Machine-learning estimates for possibly hypothetical materials.

- Si<sub>0.25</sub>Sb<sub>0.19</sub>Se<sub>0.56</sub> glass: ML-r2SCAN+rVV10 (remark: a learned potential made the glass) tensile modulus 16.6 GPa
- La<sub>0.23</sub>Ge<sub>0.07</sub>Se<sub>0.7</sub> glass: ML-r2SCAN+rVV10 (remark: a learned potential made the glass) tensile modulus 30.4 GPa
- GeBO<sub>x</sub>N<sub>y</sub> glass (Ge:B = 70:30, O:N = 82:18): ML-r2SCAN+rVV10 (remark: a learned potential made the glass) tensile modulus 55 GPa
- amorphous Ca59Zr23La18: ML-r2SCAN (remark: a learned potential made the glass; the modulus is about 15% above a fully relaxed glass's) tensile modulus 22.2 GPa